{"compound": "PrCuAs2", "space_group": "P4/nmm", "method": "ML-r2SCAN+rVV10", "average sound velocity [km/s]": 2.82}